Estimates for ideal, clean interfaces

At the ML-predicted r2SCAN+rVV10 level, Fe4N(111) [Pm-3m] covered by TbHg(111) [Pm-3m] shows a work of separation of 3.45 J/m².
According to ML-predicted r2SCAN+rVV10, W(100) [Im-3m] covered by Ti2GaN(10-10) [P63/mmc] has a work of separation of 2.63 J/m².
According to ML-predicted r2SCAN+rVV10, Cu2O(110) [Pn-3m] covered by Cd(10-11) [P63/mmc] (remark: this method failed a lab check: work of separation) has a work of separation of 1.58 J/m².
According to ML-predicted r2SCAN+rVV10, ZrIr3(100) [Pm-3m] covered by FeSn(10-10) [P6/mmm] has a work of separation of 3.87 J/m².
According to ML-predicted r2SCAN+rVV10, RuO2(100) [P42/mnm] covered by Co2MnSi(110) [Fm-3m] has a work of separation of 2.65 J/m².
At the ML-predicted r2SCAN+rVV10 level, ScPd3(100) [Pm-3m] covered by TaIr3(111) [Pm-3m] shows a work of separation of 4.26 J/m².
According to ML-predicted r2SCAN+rVV10, CuGaO2(01-12) [R-3m] covered by InGaAs2(001) [P-4m2] [zincblende (100)] has a work of separation of 0.83 J/m².
According to ML-predicted r2SCAN+rVV10, VN(100) [Fm-3m] covered by Na(110) [Im-3m] has a work of separation of 0.72 J/m².
At the ML-predicted r2SCAN+rVV10 level, V2O5(001) [P21/m] covered by WTe2(001) [Pmn21] (remark: this method failed a lab check: work of separation) shows a work of separation of 0.34 J/m².
At the ML-predicted r2SCAN+rVV10 level, BiOBr(001) [P4/nmm] covered by NbSi2(10-10) [P6222] (remark: this method failed a lab check: work of separation) shows a work of separation of 0.75 J/m².
According to ML-predicted r2SCAN+rVV10, Im-3m W(111) on I4/mmm MoSi2(001) has a work of separation of 4.65 J/m².
At the ML-predicted r2SCAN+rVV10 level, P4/mmm TiAl(101) on P21 HfZrO4(102) [ferroelectric hafnia (210)] (remark: this method failed a lab check: work of separation) shows a work of separation of 2 J/m².
According to ML-predicted r2SCAN+rVV10, Y2Ge2O7(001) [P43212] covered by Rh(111) [Fm-3m] (remark: this method failed a lab check: work of separation) has a work of separation of 1.13 J/m².
According to ML-predicted r2SCAN+rVV10, P4/mcc TaTe4(100) on Fm-3m LaSe(100) has a work of separation of 1.16 J/m².
According to ML-predicted r2SCAN+rVV10, P-3m1 Co2AlSi2(11-20) on P63/mmc Tb(10-11) has a work of separation of 3.13 J/m².
According to ML-predicted r2SCAN+rVV10, PdHg(110) [P4/mmm] covered by NdGa2(0001) [P6/mmm] has a work of separation of 2.5 J/m².